Learned estimates of DFT results for known or invented materials (not simulated directly).

Within ML-DFT-r2SCAN, Ca3Si4Ni7W2 (R-3m, No. 166) is found to have an imaginary part of the dielectric constant at a wavelength of 633 nm of 18.6.

Within ML-DFT-r2SCAN, SrMg2RuAu (P4/mmm, No. 123) is found to have an imaginary part of the dielectric constant at a wavelength of 633 nm of 10.8.

Within ML-DFT-r2SCAN, Y10Sb2Pd3Ru (P4/mbm, No. 127) is found to have an imaginary part of the dielectric constant at a wavelength of 633 nm of 13.8.

Within ML-DFT-r2SCAN, MnAu3Zn4 (I4/mmm, No. 139) is found to have an imaginary part of the dielectric constant at a wavelength of 633 nm of 16.5.

Ba2TiSe (Cmcm) was studied in ML-r2SCAN+rVV10, where its imaginary part of the dielectric constant at a wavelength of 633 nm equals 9.0.

Within ML-DFT-r2SCAN, Mg2Cu3Si (Cmce, No. 64) is found to have an imaginary part of the dielectric constant at a wavelength of 633 nm of 22.3.

Within ML-DFT-r2SCAN, Zr7GaSiGe2 (Imm2, No. 44) is found to have an imaginary part of the dielectric constant at a wavelength of 633 nm of 18.5.

Within ML-DFT-r2SCAN, Ca3Pt4Cu4 (R-3m) is found to have an imaginary part of the dielectric constant at a wavelength of 633 nm of 19.2.